Surrogate-model predictions

Q: What does ML-predicted HSE06 give for the (Li_i + Fe_i) complex in alpha-quartz silica?
A: The pairing energy (positive means attraction) for EF = Ev + Eg/2 is -0.3 eV.

Q: What does ML-HSE06 give for the (Nb_Zn + Ca_In) complex in IGZO (InGaZnO4) in P2/m (ordered mixed crystal)?
A: The pairing energy (positive means attraction) for Ca_In⁻ + Nb_Zn³⁺ → (Ca_In–Nb_Zn)²⁺ is 1 eV.